Ge0.75Si0.25–Cd0.4375Hg0.5625S heterointerface, pseudomorphic on GaAs(110); ML-HSE06 + SOC (remark: this method failed a lab check); VBO (first layer − the second layer): 1.05 eV
CrGe contact on GaN(000-1); ML-r2SCAN with HSE06 band edges (remark: this method failed a lab check); Schottky barrier Φn: 0.51 eV